Machine-learning estimates, not calculations

* β-Si3N4 (space group P63/m), Ga on N's site next to In on Si's site: ML-predicted HSE06 (remark: shallow levels aren't counted) acceptor level (0/-1) above E_v 2.96 eV
* ferroelectric orthorhombic HfO2, Mg–Si complex (Mg_Hf–Si_O): estimated HSE06 (remark: shallow levels aren't counted) transition level (+4/+2) above E_v 2.7 eV